# Estimates from a network trained on simulations for real and hypothetical materials (not calculations)

YNiPt in Cmcm, no. 63 | ML-r²SCAN | C11 206 GPa
Ca2In6PtRh4 in Cmmm, no. 65 | ML-r²SCAN | C13 79 GPa
SrZnAl2Sb in Imm2 | ML-r²SCAN | daylight transmission at 10 nm thickness 19.1 %
RaZr6CrFe3O19 in P-1, no. 2 | ML-r²SCAN shifted to the HSE06 gap | static electronic birefringence 0.069